{"formula": "Ta3W on amorphous ZrO2", "xc": "ML-DFT (r2SCAN)", "remark": "a learned potential made the glass", "unrelaxed W_sep [J/m^2]": 3.71}